crystal; symmetry; theory; remark; result
AuRhTe2; R-3m; ML-r2SCAN+rVV10; -; bulk modulus K 81 GPa
BiRu on a-ZrO₂; -; ML-DFT (r2SCAN); "a learned potential made the glass; this method failed a lab check"; eWF 4.34 eV
TaS₂/ML ZrS₂ junction; -; ML-r2SCAN+rVV10 with HSE06 band edges; this method failed a lab check; ΦBn 1.03 eV
tetragonal TiMoN₂ (110); P4/mmm, No. 123; ML-DFT (r2SCAN); -; meta-GGA (r2SCAN) adsorption energy for *F -1.66 eV